Predictions of a model fitted to DFT for real and hypothetical materials (not simulated directly)

With ML-r²SCAN+rVV10, we obtain for the (011) Zn3(PO4)2 surface in P21/c a VBM depth below vacuum of 7.62 eV. With ML-r²SCAN+rVV10, we obtain for the (20-23) IrAuS2 surface in P63/mmc a VBM depth below vacuum of 5.57 eV. With ML-r²SCAN, we obtain for the (112) Ca2Y6O11 surface in P4bm a VBM depth below vacuum of 4.81 eV. With ML-r²SCAN, we obtain for the (100) Lu4Sn3O12 surface in P-1 a VBM depth below vacuum of 5.82 eV. Calculations on the (0001) surface of Bi2SnO4 in R-3m with ML-r²SCAN+rVV10 yield a VBM depth below vacuum of 4.43 eV. With ML-r²SCAN, we obtain for the (111) Ho2Se3 surface in Ia-3 (remark: 4f levels left out) a VBM depth below vacuum of 5.78 eV. With ML-r²SCAN+rVV10, we obtain for the (100) Sr3SbAs surface in Pm-3m a VBM depth below vacuum of 3.04 eV. With ML-r²SCAN+rVV10, we obtain for the (10-10) NaYN2 surface in P63/mmc a VBM depth below vacuum of 2.54 eV. With ML-r²SCAN+D4, we obtain for the (0001) surface of SnSb2Te4 in R-3m a VBM depth below vacuum of 4.96 eV. With ML-r²SCAN, we obtain for the (0001) surface of CuGe(BO3)2 in R-3c a VBM depth below vacuum of 6.37 eV. Calculations on the (001) surface of ZnCd4Te5 in I-4m2 with ML-r²SCAN+rVV10 yield a VBM depth below vacuum of 5.43 eV. Calculations on the (331) RbTiBO4 surface in F-43m with ML-r²SCAN yield a VBM depth below vacuum of 5.95 eV. Calculations on the (100) Rb2Hf6O13 surface in C2/m with ML-r²SCAN yield a VBM depth below vacuum of 4.86 eV. Calculations on the (010) surface of SnZrO4 in P2/c with ML-r²SCAN+U+rVV10 yield a VBM depth below vacuum of 7.44 eV. With ML-r²SCAN+rVV10, we obtain for the (10-11) surface of BaMg2N2 in P-3m1 a VBM depth below vacuum of 2.53 eV. Calculations on the (001) Ca3BiAs surface in Pmmn with ML-r²SCAN+rVV10 yield a VBM depth below vacuum of 3.16 eV.